{"compound": "Sn2OF5", "space_group": "C2", "method": "ML-r2SCAN meta-GGA", "cell volume per atom [Å3/atom]": 14.3}